Estimated by a model fitted to DFT

{"compound": "P42/nmc HgI2(001) on 4H SiC(0001)A", "method": "ML-r²SCAN+rVV10", "work of separation [J/m²]": 1.08}
{"compound": "Fm-3m TaN(100) on Fm-3m HoTe(100)", "method": "ML-r²SCAN+rVV10", "work of separation [J/m²]": 1.3}